Surrogate-model predictions

| Crystal | Symmetry | System | Method | Remark | (0/2-) transition level below the conduction band [eV] |
|---|---|---|---|---|---|
| diamond cubic Si | Fd-3m | Li on Si's site next to interstitial H | surrogate HSE | shallow levels aren't counted | 0.05 |